Estimates from a network trained on simulations:

[ML-r²SCAN] Cu2Cr3Nb in No. 123: plasma frequency = 3.44 eV